## non-crystalline germanium-arsenic-tellurium (49 at.% Ge, 19 at.% As and 32 at.% Te)
ML-r²SCAN+rVV10 results
remark: a learned potential made the glass
density: 5.36 g/cm³

## CoRu7 [P-6m2]
ML-r2SCAN results
shear modulus: 187 GPa

## Pd2Pt8Ga [C2/m]
ML-r2SCAN results
formation energy: -0.17 eV per atom

## Ta2NbC3 [P6_3/mmc]
ML-PBEsol results
formation energy: -0.63 eV per atom

## Y2ZrO5 [Pnma], substitutional Al impurity at the Zr site
ML-HSE06 results
remark: further charges may be stable
transition level above valence band (+1/0): 0.94 eV

## Fm-3m LiCl (100) on top of P-3m1 ZrS2 (0001)
ML-r²SCAN+rVV10 with HSE06 band edges results
valence offset (film less substrate): -0.94 eV

## Al alloyed with Re (T = 850 K)
ML-r2SCAN results
free energy of segregation to grain boundaries: -0.29 eV

## (021) Nb4Ag2Ge3B surface [Cmcm]
ML-r2SCAN results
surface energy: 1.66 J/m²

## Tb3SnSe2 [Immm]
ML-r2SCAN results
remark: 4f levels left out
predicted band gap: 0.00 eV

## Be3SiS5 [C222_1], Va_{Si} migration, ion charge: 1, path: the easiest
ML-r²SCAN+rVV10 on a learned potential's paths results
migration barrier: 1.69 eV

## non-crystalline Ag3As3Se4
ML-r²SCAN+rVV10 results
remark: a learned potential made the glass
density: 6.11 g/cm³

## Cu alloyed with Ba (T = 700 K)
ML-r2SCAN results
free energy of segregation to grain boundaries: -2.29 eV

## Al0.7Zr0.3O1.65 gate dielectric on Si
ML-r²SCAN with hybrid band edges results
remark: a learned potential made the glass; this method failed a lab check
electron barrier: 1.51 eV

## C2/m TaSb2 (20-1) on top of P4/mmm Sr2Nb5O9 (001)
ML-r²SCAN+rVV10 results
remark: this method failed a lab check
work of separation: 1.19 J/m²

## Fm-3m TiN (100) deposited on R-3 CrBr3 (0001)
ML-r²SCAN+rVV10 with HSE06 band edges results
remark: this method failed a lab check
electron barrier: 0.77 eV

## K3Sc2H9 [R-3c]
ML-r2SCAN results
shear modulus: 12.8 GPa

## BaGaSn2 [P21/m], (010) surface
ML-r2SCAN results
work function: 3.47 eV

## non-crystalline silicon-antimony-selenium (13 at.% Si, 35 at.% Sb and 52 at.% Se)
ML-r²SCAN+D3 results
remark: a learned potential made the glass
formation energy: -0.21 eV/atom

## (100) Sr3BiAs surface [P2_1/c], from the bulk band edges
ML-r2SCAN results
ionization energy: 3.16 eV

## ScAlN2 [Pna2_1]
ML-HSE06 results
formation energy: -1.61 eV per atom

## (11-3) C10H16Ag2Br4N4 surface [P2_1/c], from the bulk band edges
ML-r²SCAN+rVV10 results
ionization energy: 6.16 eV

## Ti2Ga3 on GaAs(001)
ML-r2SCAN results
interface energy: 0.76 J/m²

## Li (110) on top of LaInO3 (100)
ML-r²SCAN+rVV10 results
remark: this method failed a lab check
work of separation: 2.10 J/m²

## 1L α-In2Se3 (tetrahedral In down) supported on Re (10-10)
ML-r²SCAN+rVV10 with HSE06 band edges results
remark: this method failed a lab check
electron barrier: 0.29 eV